Formula & Space group & System & Functional & Remark & Result \\
\hline
GeS6Te2 & C2/m & - & ML-HSE06 hybrid DFT & - & estimated least direct gap with spin-orbit coupling 1.3 eV \\
O7Sc2Si2 & C2/m & chlorine substituting for oxygen, growth conditions giving the lowest defect formation energy & ML-r2SCAN with HSE06 band edges & further charges may be stable & formation energy with Fermi level at valence band top (charge 0) 3.5 eV \\